Estimates from a network trained on simulations for materials that may not exist.

| compound | symmetry | functional | resistivity times mean free path along worst axis [×10⁻¹⁶ Ω m²] |
|---|---|---|---|
| Sc4GeNaS2 | P2/m | ML-DFT-r2SCAN | 39.5 |
| gadolinium tungsten carbide (GdWC2) | Pnma, orthorhombic | ML-DFT-r2SCAN | 34.8 |